Lab notebook, p. 12: Ho2Si5Au3, ML-estimated longitudinal acoustic velocity = 4.78 km s⁻¹